Estimates, from a fitted model

For each compound: ML-estimated compression modulus [gigapascals]; ML-estimated total thermal conductivity [W/m·K]
Gd5BrO10 = 140 2.02
GeCr2O4 [#70] = 130 3.60
Ce2HfMo3 = 100 12.8
Y6Ti4Se14S3 = 62 0.94
Y1.85La0.15S3 = 78 1.73
HMn(PO3)2 = 54 2.40
NaHf4Sb12 [#204] = 71 6.4
K2CaH4 = 21 3.79
SrGeP2 = 53 5.4
CrAs2 = 120 6.4
RbSrF3 = 43 2.37
EuDy2ZrRh2 = 70 7.7
Pr4Sc2Os4O17 = 160 2.71
Re0.28Mo0.72C = 370 45.4
Zr2GaN = 170 22.8
Cu0.85Zn0.15CrO4 = 60 2.48
Sc2Ti2O7 = 200 3.24
HfDyTaTi = 90 14.2
Cr3InO6 = 210 7.0
Li5Zr6FeO16 = 140 3.48
Cs2FeCl4 = 17 0.74
CuPtO3 = 140 10.4
H2CO3 = 11 2.60
Cs2Ca(CO3)2 [#166] = 42 1.44
CaP2 = 50 2.90
Sr0.6Ca0.4Co1.93As2 = 63 12.4
NiH0.9F0.1 = 160 34.7
Sc0.7Y0.3 = 51 10.9
Zr(CrO4)2 = 53 3.86
La10Se19 = 70 1.41
HgBr2O6 = 22 1.17
Si6H2S13 = 15 2.81